{"formula": "Nd11V4Ni7RuO42", "sg": "Cm", "xc": "ML-r2SCAN+U", "remark": "4f levels left out", "estimated energy gap [eV]": 0.36}
{"formula": "BiZn2Ca2NaO6", "sg": "C2", "xc": "ML-r2SCAN meta-GGA", "electron effective mass m* [mₑ]": 0.65}
{"formula": "BP(001) covered by Hf2Ni", "xc": "ML-r2SCAN meta-GGA", "interface energy E_int [J/m^2]": 0.44}
{"formula": "β-AlInxGa1−xO3 (x = 0.25)–β-AlxIn1−xGaO3 (x = 0.5) heterointerface on β-Ga2O3(010)", "xc": "an ML model of a dielectric-dependent hybrid + SOC", "remark": "this method failed a lab check", "ΔE_c (second layer relative to the first layer) [eV]": -0.74}
{"formula": "Zr3Te8O22", "sg": "P-1", "case": "(-111)-oriented surface", "xc": "ML-r2SCAN meta-GGA", "ionization energy [eV]": 6.25}
{"formula": "ZrPd4Al2", "sg": "P21/m", "xc": "ML-r2SCAN meta-GGA", "plasma frequency [eV]": 3.50}
{"formula": "CoCs3O3", "sg": "Cmcm", "xc": "ML-r2SCAN+U", "bulk modulus B [GPa]": 28.5}
{"formula": "amorphous W37Sn12Te51", "xc": "ML-r2SCAN+rVV10", "remark": "a learned potential made the glass", "energy of formation from the elements [eV/atom]": 0.08}
{"formula": "K2GeTeO6", "sg": "R3", "xc": "ML-r2SCAN+U", "E_form [eV/atom]": -1.71}
{"formula": "Ti2Zn3O7", "sg": "Cmc21", "xc": "ML-HSE06 hybrid DFT", "electronic dielectric constant": 5.14}
{"formula": "TiZrSr2N4", "sg": "I-4", "xc": "ML-HSE06 hybrid DFT", "static k value": 17.2}
{"formula": "Bi3Sc6Ca", "sg": "P4mm", "xc": "ML-r2SCAN meta-GGA", "elastic shear modulus [GPa]": 34.8}
{"formula": "SrMg3Si8NiRu3", "sg": "P2/m", "case": "(001) surface", "xc": "ML-RPBE", "RPBE-calculated hydrogen adsorption energy ΔE_H* [eV]": -0.29}
{"formula": "ScCl3", "sg": "Pnma", "case": "(112)-oriented surface", "xc": "ML-r2SCAN meta-GGA", "γ_surf [J/m^2]": 0.15}
{"formula": "I41/amd MoB(001) on Fm-3m YN(100)", "xc": "ML-r2SCAN+rVV10 with HSE06 band edges", "remark": "this method failed a lab check", "n-SBH [eV]": -0.04}
{"formula": "B6O", "sg": "R-3m", "case": "F on O's site", "xc": "ML-DD-RSH-CAM", "remark": "further charges may be stable", "ε(+/0) − E_v [eV]": 2.78}
{"formula": "AlAs1−xSbx (x = 0.125)–InxAl1−xAs (x = 0.25) heterointerface on In0.0625Al0.9375As(001)", "xc": "ML-HSE06 + SOC", "remark": "this method failed a lab check", "ΔE_c (second layer relative to the first layer) [eV]": 0.13}
{"formula": "bilayer VS3", "xc": "ML-r2SCAN+rVV10", "remark": "this method failed a lab check", "work of adhesion (W_ad) [J/m^2]": 0.343}
{"formula": "Co3Fe2Mn2TbGe", "sg": "P6/mmm", "case": "(0001)-oriented surface", "xc": "ML-r2SCAN meta-GGA", "work function φ [eV]": 4.09}
{"formula": "Zn3AuCu", "sg": "Imma", "xc": "ML-r2SCAN meta-GGA", "E_form [eV/atom]": -0.12}
{"formula": "a-Nb0.77Zr0.23O2.385", "xc": "ML-r2SCAN with HSE06's shift", "remark": "a learned potential made the glass; this method failed a lab check", "estimated optical band gap E_g from the Tauc plot [eV]": 4.21}
{"formula": "BiRbGeSe4", "sg": "P21/c", "case": "(10-2)-oriented surface", "xc": "ML-r2SCAN+rVV10", "γ_surf [J/m^2]": 0.27}
{"formula": "AlAs1−xSbx (x = 0.8125)–Hg0.375Mg0.625S0.4375Se0.5625 heterointerface on AlSb(001)", "xc": "ML-HSE06 + SOC", "remark": "this method failed a lab check", "ΔE_c (second layer relative to the first layer) [eV]": -0.95}
{"formula": "In15Pr2Li2Cs3S28", "sg": "P-1", "xc": "ML-r2SCAN meta-GGA", "remark": "without LO-TO splitting", "highest-frequency Γ mode without LO–TO splitting [1/cm]": 370}
{"formula": "a-N0.73Si0.27 (2.782 g/cm3)", "xc": "ML-r2SCAN+rVV10", "remark": "a learned potential made the glass", "E-modulus [GPa]": 284}
{"formula": "Ta2NbB2", "sg": "P4/mbm", "case": "(110) surface", "xc": "an ML model of the study of adsorption in HSE06+D4 (starting from r2SCAN's structures)", "HSE06-D4 E_ad of S [eV]": -3.67}
{"formula": "AuPbTe", "sg": "C2/m", "case": "(100) surface", "xc": "ML-r2SCAN meta-GGA", "H adsorption energy (r2SCAN) [eV]": 0.46}
{"formula": "AlInZn4O7", "sg": "Pm", "case": "V_{Zn} migration, ion charge: 2, path: the easiest", "xc": "ML-r2SCAN on a learned potential's paths", "migration energy barrier [eV]": 1.05}
{"formula": "BaCaTi2O6", "sg": "Cmcm", "xc": "ML-r2SCAN meta-GGA", "effective hole mass [mₑ]": 1.87}
{"formula": "LiFeGa2", "sg": "Fm-3m", "case": "(110) surface", "xc": "ML-DFT (PBEsol)", "work function φ [eV]": 4.06}
{"formula": "amorphous B43C49Si8 at 2.315 g/cm³", "xc": "ML-r2SCAN+rVV10", "remark": "a learned potential made the glass", "E-modulus [GPa]": 255}
{"formula": "Cr(110) on top of Ga2O3(0001) (corundum type)", "xc": "ML-r2SCAN+rVV10", "remark": "this method failed a lab check", "separation work [J/m^2]": 1.77}